Estimated by a model fitted to DFT

4H-SiC, nearest-neighbor pair of an O_i interstitial and gold in place of one carbon atom / ML-HSE06 / binding energy (positive if they attract) (between neutral defects) 1.27 eV